Formula	Symmetry	Theory	Fermi-level density of states [per eV per atom]
Pd4SnGa3ScY	Pmm2	ML-DFT (r2SCAN)	0.347
Ru5NiNb6	C2/m	ML-DFT (r2SCAN)	0.72
Be6Mo9Se5	P4/mmm	ML-DFT (r2SCAN)	0.375
Ti3Sr2Ge2B3N3	Pm	ML-r2SCAN+rVV10	0.238